Estimates for ideal, clean interfaces

When zinc-blende aluminum antimonide (111)B deposited on rhombohedral molybdenum disulfide (0001) is calculated with ML-predicted r2SCAN+rVV10, the ideal work of separation is 0.3 J/m^2.
We ran ML-predicted r2SCAN+rVV10 on a film of calcium (001) on yttrium tantalate (−111) (M′-fergusonite structure) (remark: this method failed a lab check: a work of adhesion's change between two substrates) and found that its ideal work of separation is 1.1 J/m^2.
When Cmcm CaSO4(010) on I41/amd ScVO4(110) is calculated with ML-predicted r2SCAN+rVV10, the ideal work of separation is 0.4 J/m^2.
We ran ML-predicted r2SCAN+rVV10 on fcc platinum (100) deposited on cubic YIr2 (110) and found that its ideal work of separation is 4.4 J/m^2.
We ran ML-predicted r2SCAN+rVV10 on cubic iron rhodium (100) deposited on monoclinic CuAl (10-1) and found that its ideal work of separation is 3.6 J/m^2.
When cubic Sc3InN (110) deposited on fcc copper (100) is calculated with ML-predicted r2SCAN+rVV10, the ideal work of separation is 2.6 J/m^2.
We ran ML-predicted r2SCAN+rVV10 on Fm-3m K2SnCl6(110) on Fm-3m LiBr(100) and found that its ideal work of separation is 0.2 J/m^2.
When Fd-3m Pd13Te3(100) on Fm-3m Ir2P(100) is calculated with ML-predicted r2SCAN+rVV10, the ideal work of separation is 3.5 J/m^2.
When tetragonal iron platinum (100) deposited on tetragonal zinc cyanamide (110) is calculated with ML-predicted r2SCAN+rVV10 (remark: this method failed a lab check: work of separation), the ideal work of separation is 1.2 J/m^2.
When cubic beryllium selenide (100) deposited on rhombohedral cadmium cyanamide (01-12) is calculated with ML-predicted r2SCAN+rVV10, the ideal work of separation is 1 J/m^2.
We ran ML-predicted r2SCAN+rVV10 on hexagonal hafnium diboride (10-11) deposited on monoclinic barium bismuthate (111) (remark: this method failed a lab check: work of separation) and found that its ideal work of separation is 3.3 J/m^2.
When cubic tantalum carbide (100) deposited on trigonal GST (0001) is calculated with ML-predicted r2SCAN+rVV10 (remark: this method failed a lab check: work of separation), the ideal work of separation is 0.7 J/m^2.
When Fm-3m ScS(100) on P-3m1 Pr2O3(01-11) is calculated with ML-predicted r2SCAN+rVV10 (remark: this method failed a lab check: work of separation), the ideal work of separation is 1.1 J/m^2.
We ran ML-predicted r2SCAN+rVV10 on tetragonal lanthanum oxytelluride (101) deposited on orthorhombic barium zinc oxysulfide (110) and found that its ideal work of separation is 1.3 J/m^2.
When hexagonal magnesium (0001) deposited on cubic lead selenide (100) is calculated with ML-predicted r2SCAN+rVV10 (remark: this method failed a lab check: work of separation), the ideal work of separation is 0.7 J/m^2.
When a film of iridium (001) on nickel disilicide (111) (fluorite structure) is calculated with ML-predicted r2SCAN+rVV10 (remark: this method has passed no lab check, and failed one on pairs that react), the ideal work of separation is 4.7 J/m^2.